Neural-network predictions for possibly hypothetical materials (not simulated directly).

Calculations on Ca2Ta2O7 (110) covered by Ge4As2Te7 (0001) with ML-r2SCAN+rVV10 (remark: this method failed a lab check) yield a work of separation of 0.3 J m⁻².

Calculations on Nb as a dilute alloying solute in Sb (R-3m, #166) with ML-r2SCAN+rVV10 yield an enthalpy of dissolution of the solute from its elemental form of 1.6 eV.

With ML-r2SCAN+rVV10, we obtain for BiLa3Sr2 (10-17) (R-3m, #166) a surface energy of 0.7 J m⁻².

With ML-r2SCANh, we obtain for Rb4ZrSi2O8 (C2/m) (remark: without LO-TO splitting) a highest phonon wavenumber at q = 0 (without LO–TO splitting) of 1033 cm^-1.

Calculations on the (01-14) surface of Dy2CF2 (P-3m1) with ML-r2SCAN meta-GGA (remark: 4f levels left out) yield a valence band maximum below the vacuum level of 3.6 eV.

With ML-HSE06+SOC, we obtain for the Si1−xSnx (x = 0.03125)/Si0.6875Ge0.1875Sn0.125 heterojunction, pseudomorphic on Ge(110) (remark: this method failed a lab check) an E_v(first layer) - E_v(second layer) of -0.2 eV.

Calculations on Fm-3m PbSe(110) on I-42d CuInSe2(103) with ML-r2SCAN+rVV10 with HSE06 band edges yield an E_v(film) - E_v(substrate) of 0.1 eV.

Calculations on Au7Er40Pd16Pt (P4/mbm, #127) with ML-r2SCAN meta-GGA (remark: 4f levels left out) yield a predicted VBM–CBM gap of 0.0 eV.

Calculations on BaLaO6ScZr (R3, #146) with ML-HSE06 hybrid DFT yield a predicted VBM–CBM gap of 5.5 eV.

Calculations on a-Hf0.71Ta0.21Si0.08O2.105 with ML-r2SCAN with HSE06's shift (remark: a learned potential made the glass; this method failed a lab check) yield a predicted Tauc bandgap E_g of 5.0 eV.

With ML-DD-RSH-CAM, we obtain for a platinum atom occupying a sulfur lattice site (Pt_S) in BaS2 (C2/c, #15) (remark: further charges may be stable) an E(0/−1) - E_VBM of 2.5 eV.

Calculations on a tellurium atom occupying an antimony lattice site (Te_Sb) in half-Heusler PtSbTm with ML-r2SCAN with HSE06 band edges (remark: further charges may be stable; 4f levels left out) yield an E(0/−1) - E_VBM of 0.8 eV.

Calculations on FMoRbS6W (P1, #1) with ML-HSE06 hybrid DFT yield a predicted VBM–CBM gap of 2.1 eV.

With ML-r2SCAN+rVV10 with HSE06 band edges, we obtain for P-6c2 BaTiSi3O9(0001) on Fm-3m KCl(100) an E_v(film) - E_v(substrate) of 0.2 eV.

With an ML model of a dielectric-dependent hybrid+SOC, we obtain for SrZr0.5Ti0.5O3/Ba0.5Sr0.5ZrO3 on LaScO3(001) (remark: this method failed a lab check) an E_v(first layer) - E_v(second layer) of 0.3 eV.

Calculations on the amorphous SiO2/HfO2 interface modified by an oxide layer of 50 at.% Gd and 50 at.% Bi on a cation basis with ML-r2SCAN meta-GGA (remark: a learned potential made the glass; this method failed a lab check; the HfO2 is largely crystalline) yield a threshold voltage shift of -0.61 V.